Machine-learning estimates, not calculations

According to ML-r2SCAN+rVV10, a film of P4$_2$/mnm molybdenum dioxide (100) on Fm-3m sodium hydride (100) (remark: this method failed a lab check: work of separation) has an interface separation energy of 0.71 J/m^2.

According to ML-r2SCAN+rVV10, a film of Pm-3m TmAu(111) on P4$_2$/mnm tin dioxide (101) (remark: this method failed a lab check: work of separation) has an interface separation energy of 3.72 J/m^2.

According to ML-r2SCAN+rVV10, P63/mmc Sr(10-11) on Cmcm CrB(111) has an interface separation energy of 2.42 J/m^2.

At the ML-r2SCAN+rVV10 level, P63/mmc CrSb(0001) on Pm-3m Ni3Ge(111) shows an interface separation energy of 2.42 J/m^2.

According to ML-r2SCAN+rVV10, the osmium(0001)/N-terminated Ti$_3$AlN(001) (antiperovskite structure) interface (remark: this method has passed no lab check, and failed one on pairs that react) has a work of interfacial separation per unit area of 4.49 J/m^2.

According to ML-r2SCAN+rVV10, a film of Pnma nickel monosilicide (001) on P-6m2 tungsten mononitride (0001) has an interface separation energy of 4.95 J/m^2.

According to ML-r2SCAN+rVV10, a film of Fm-3m cobalt disilicide (111) on P4/mbm Ta$_3$B$_2$(110) has an interface separation energy of 4.18 J/m^2.

According to ML-r2SCAN+rVV10, a film of C2/c Y$_2$MoO$_6$(100) on R-3c gallium oxide (10-11) has an interface separation energy of 1.37 J/m^2.

According to ML-r2SCAN+rVV10, Cmcm ZrGe2(010) on F-43m GaAs(100) (remark: this method failed a lab check: work of separation) has an interface separation energy of 1.72 J/m^2.

According to ML-r2SCAN+rVV10, a film of P2$_1$3 PtAl(111) on Fm-3m calcium(111) has an interface separation energy of 3.18 J/m^2.

According to ML-r2SCAN+rVV10, a film of Fd-3m carbon(100) on R-3m NaInS$_2$(10-14) has an interface separation energy of 1.72 J/m^2.

At the ML-r2SCAN+rVV10 level, a film of I4/mmm titanium trialuminide (112) on Pm-3m TbHg(110) shows an interface separation energy of 2.39 J/m^2.

At the ML-r2SCAN+rVV10 level, a film of P6/mmm ThNi$_2$(0001) on C2/m cobalt monogermanide (110) shows an interface separation energy of 3.9 J/m^2.

At the ML-r2SCAN+rVV10 level, a film of C2/c tantalum pentoxide (100) on I4$_1$/amd titanium dioxide (101) shows an interface separation energy of 0.85 J/m^2.

According to ML-r2SCAN+rVV10, Imm2 Cu2SnTe3(010) on P-31m Ta2N(11-2-1) has an interface separation energy of 1.9 J/m^2.

According to ML-r2SCAN+rVV10, a film of Fm-3m ceria(111) on Ia-3 scandium oxide (110) has an interface separation energy of 1.13 J/m^2.

At the ML-r2SCAN+rVV10 level, a film of P4/mmm titanium aluminide (110) on Fm-3m copper(110) shows an interface separation energy of 3.09 J/m^2.

At the ML-r2SCAN+rVV10 level, a film of Pbam Bi$_2$Al$_4$O$_9$(100) on Pnma lanthanum ferrite (100) shows an interface separation energy of 0.85 J/m^2.

At the ML-r2SCAN+rVV10 level, a film of Pm-3m FeNi$_3$(111) on Pm-3m BaMoO$_3$(111) shows an interface separation energy of 3.31 J/m^2.

According to ML-r2SCAN+rVV10, Fd-3m MgCu2(111) on P63/mmc Na3P(10-10) (remark: this method failed a lab check: work of separation) has an interface separation energy of 1.43 J/m^2.

According to ML-r2SCAN+rVV10, a film of Cmcm titanium disilicide (001) on Pm-3m FeNi$_3$(100) has an interface separation energy of 4.58 J/m^2.

At the ML-r2SCAN+rVV10 level, a film of Fm-3m palladium(110) on Pmn2$_1$ copper zinc silicon sulfide (010) (remark: this method failed a lab check: work of separation) shows an interface separation energy of 1.6 J/m^2.

According to ML-r2SCAN+rVV10, a film of Pm-3m TmTl(111) on P4/nmm bismuth oxyfluoride (001) (remark: this method failed a lab check: work of separation) has an interface separation energy of 1.86 J/m^2.

At the ML-r2SCAN+rVV10 level, a film of Fm-3m aluminum(100) on Fm-3m cadmium fluoride (111) (remark: this method failed a lab check: work of separation) shows an interface separation energy of 0.85 J/m^2.

At the ML-r2SCAN+rVV10 level, a film of R-3m PtCoO$_2$(0001) on Im-3m tantalum(100) shows an interface separation energy of 6.69 J/m^2.

At the ML-r2SCAN+rVV10 level, a film of Pnma cobalt monoboride (001) on R-3c scandium borate (10-11) (remark: this method failed a lab check: work of separation) shows an interface separation energy of 1.07 J/m^2.

According to ML-r2SCAN+rVV10, Fm-3m TbAs(100) on Fm-3m LiI(110) (remark: this method failed a lab check: work of separation) has an interface separation energy of 0.53 J/m^2.

At the ML-r2SCAN+rVV10 level, a film of P-62m palladium silicide (10-10) on C2/m indium disilicate (010) (remark: this method failed a lab check: work of separation) shows an interface separation energy of 2.01 J/m^2.

At the ML-r2SCAN+rVV10 level, a film of Pm-3m VTc(100) on Fm-3m hafnium oxide (111) (remark: this method failed a lab check: work of separation) shows an interface separation energy of 2.62 J/m^2.

At the ML-r2SCAN+rVV10 level, a film of I4/mmm indium(101) on I-42d silver aluminum selenide (101) (remark: this method failed a lab check: work of separation) shows an interface separation energy of 0.8 J/m^2.

According to ML-r2SCAN+rVV10, a film of P4/nmm Ta$_2$Se(001) on P6$_3$/mmc tantalum disulfide (0001) has an interface separation energy of 0.48 J/m^2.

According to ML-r2SCAN+rVV10, a film of Pm-3m LuPd(100) on I4/mmm tungsten disilicide (001) has an interface separation energy of 3.38 J/m^2.